Predictions of a model fitted to DFT for real and hypothetical materials (not first-principles results):

At the ML-r²SCAN level, Zr$_4$GaSnN$_2$(11$\bar{2}$2) (P$\bar{6}$m2) shows an adsorption energy of H2O by r2SCAN of -1.12 eV.
At the ML-RPBE level, HfNi$_3$Sb$_9$(001) (C2/m) shows an adsorption energy of CO by RPBE of -0.50 eV.
According to ML-r²SCAN, the (11-20) surface of CaCu2Au3 (P6/mmm) has an adsorption energy of H2O by r2SCAN of -0.83 eV.
At the ML model of the study of adsorption in HSE06 (starting from r²SCAN's structures) level, the (110) surface of Sc3Al5O12 (Ia-3d) shows an adsorption energy of F by HSE06 of -0.64 eV.
According to ML-r²SCAN, the (001) surface of Pd3Sn (Pmmn) has an adsorption energy of H by r2SCAN of -0.51 eV.
At the ML-RPBE level, Sc$_5$Te(001) (P4/mmm) shows an adsorption energy of N by RPBE of -2.84 eV.
At the ML model of the study of adsorption in HSE06+D4 (starting from r²SCAN's structures) level, YCr$_2$GaFe$_9$C$_3$(001) (P4/nmm) shows an adsorption energy of OH by HSE06+D4 of -1.66 eV.
According to an ML model of the study of adsorption in HSE06 (starting from r²SCAN's structures), Sr$_2$Ti$_7$O$_{16}$(11$\bar{2}$3) (R$\bar{3}$) has an adsorption energy of CO by HSE06 of -0.43 eV.
According to ML-r²SCAN, Li$_2$AgNpSe$_4$(111) (P2/m) has an adsorption energy of H by r2SCAN of -0.16 eV.
According to ML-RPBE, TmHfSi(001) (P4/nmm) has an adsorption energy of C by RPBE of 2.40 eV.
According to an ML model of the study of adsorption in HSE06+D4 (starting from r²SCAN's structures), Cu$_3$Ge$_2$(01$\bar{1}$5) (R$\bar{3}$m) has an adsorption energy of HCOO by HSE06+D4 of -1.36 eV.
According to ML-r²SCAN, Hf$_3$TiN$_5$(001) (I4/mcm) has an adsorption energy of NH3 by r2SCAN of -1.13 eV.
According to ML-r²SCAN, Sr$_5$P$_3$(100) (C2/m) has an adsorption energy of C by r2SCAN of 3.07 eV.
At the ML model of the study of adsorption in HSE06 (starting from r²SCAN+rVV10's structures) level, Rh$_3$NSe$_3$(001) (P2$_1$/m) shows an adsorption energy of S by HSE06 of 0.02 eV.
At the ML-BEEF-vdW, on RPBE's structures level, Ta$_4$Cu$_{19}$GeTe$_4$Mo(001) (P$\bar{1}$) shows an adsorption energy of CO by BEEF-vdW of -0.36 eV.
According to ML-RPBE, the (211) surface of LaPd6HfSe4S4 (P23) has an adsorption energy of O by RPBE of 0.33 eV.